| Crystal | Space group | Method | Cohesive energy with SOC [eV per atom] |
|---|---|---|---|
| cubic Sr6Cu9Ir3Pd2O15 | Pm-3m, cubic | ML-r2SCAN meta-GGA | 4.7 |